ML estimates for real and hypothetical materials:

formula  functional  remark  work per unit area to separate the interface without relaxation [J/m^2]
Re/amorphous HfO₂ interface  ML-DFT-r2SCAN  a learned potential made the glass  2.69